formula & theory & remark & result \\
\hline
AlSb/In0.1875Ga0.8125As0.0625P0.125Sb0.8125 on GaSb(001) & ML-HSE06 + spin-orbit coupling & this method failed a lab check & conduction band offset E_c(In0.1875Ga0.8125As0.0625P0.125Sb0.8125) − E_c(AlSb) -0.68 eV \\
AlN/In0.3125Al0.1875Ga0.5N interface (substrate: GaN(0001)) & ML-HSE06 + spin-orbit coupling & this method failed a lab check & conduction band offset E_c(In0.3125Al0.1875Ga0.5N) − E_c(AlN) -1.58 eV \\
InGaAs (75% In)/AlAsSb (62.5% Sb) interface (substrate: InP(001)) & ML-HSE06 + spin-orbit coupling & this method failed a lab check & conduction band offset E_c(AlAs0.375Sb0.625) − E_c(In0.75Ga0.25As) 1.03 eV \\
AlGaSb (68.75% Al)/AlSb interface (substrate: InP(110)) & ML-HSE06 + spin-orbit coupling & this method failed a lab check & conduction band offset E_c(AlSb) − E_c(Al0.6875Ga0.3125Sb) -0.06 eV \\
AlGaAs (43.75% Al)/In0.3125Al0.3125Ga0.375As interface (substrate: GaAs(110)) & ML-HSE06 + spin-orbit coupling & this method failed a lab check & conduction band offset E_c(In0.3125Al0.3125Ga0.375As) − E_c(Al0.4375Ga0.5625As) -0.30 eV \\
Ge/AlAsP (37.5% P) interface (substrate: GaAs(110)) & ML-HSE06 + spin-orbit coupling & this method failed a lab check & conduction band offset E_c(AlAs0.625P0.375) − E_c(Ge) -0.11 eV \\
ZnMgSe (56.25% Zn)/ZnSeTe (68.75% Te) interface (substrate: ZnS0.375Se0.625(110)) & ML-HSE06 + spin-orbit coupling & this method failed a lab check & conduction band offset E_c(ZnSe0.3125Te0.6875) − E_c(Zn0.5625Mg0.4375Se) 0.12 eV \\
Al0.4375Ga0.5625As0.75P0.25/Zn0.375Mg0.625S0.5Se0.3125Te0.1875 interface (substrate: GaAs(110)) & ML-HSE06 + spin-orbit coupling & this method failed a lab check & conduction band offset E_c(Zn0.375Mg0.625S0.5Se0.3125Te0.1875) − E_c(Al0.4375Ga0.5625As0.75P0.25) -0.09 eV \\
InGaN (18.75% In)/Mg0.125Cd0.1875Zn0.6875O interface (substrate: GaN(0001)) & ML-HSE06 + spin-orbit coupling & this method failed a lab check & conduction band offset E_c(Mg0.125Cd0.1875Zn0.6875O) − E_c(In0.1875Ga0.8125N) -0.12 eV \\
Al0.5625Ga0.4375N/In0.0625Ga0.9375N on GaN(0001) & ML-HSE06 + spin-orbit coupling & this method failed a lab check & conduction band offset E_c(In0.0625Ga0.9375N) − E_c(Al0.5625Ga0.4375N) -0.84 eV \\
ZnTe/Al0.75Ga0.25Sb on InP(001) & ML-HSE06 + spin-orbit coupling & this method failed a lab check & conduction band offset E_c(Al0.75Ga0.25Sb) − E_c(ZnTe) -0.44 eV \\
ZnMgTe (31.25% Zn)/InAsP (25% P) interface (substrate: InP(110)) & ML-HSE06 + spin-orbit coupling & this method failed a lab check & conduction band offset E_c(InAs0.75P0.25) − E_c(Zn0.3125Mg0.6875Te) -1.16 eV \\
MgZnO (31.25% Mg)/AlGaN (25% Al) interface (substrate: In0.25Ga0.75N(0001)) & ML-HSE06 + spin-orbit coupling & this method failed a lab check & conduction band offset E_c(Al0.25Ga0.75N) − E_c(Mg0.3125Zn0.6875O) 0.11 eV \\
In0.25Ga0.75As0.6875Sb0.3125/Al0.75Ga0.25As0.0625Sb0.9375 interface (substrate: InAs(001)) & ML-HSE06 + spin-orbit coupling & this method failed a lab check & conduction band offset E_c(Al0.75Ga0.25As0.0625Sb0.9375) − E_c(In0.25Ga0.75As0.6875Sb0.3125) 1.09 eV \\
Al0.125Ga0.875As0.4375Sb0.5625/InAlAs (75% In) interface (substrate: InP(001)) & ML-HSE06 + spin-orbit coupling & this method failed a lab check & conduction band offset E_c(In0.75Al0.25As) − E_c(Al0.125Ga0.875As0.4375Sb0.5625) -0.44 eV \\
In0.0625Al0.625Ga0.3125N/In0.0625Al0.5Ga0.4375N on GaN(10−10) & ML-HSE06 + spin-orbit coupling & this method failed a lab check & conduction band offset E_c(In0.0625Al0.5Ga0.4375N) − E_c(In0.0625Al0.625Ga0.3125N) -0.12 eV \\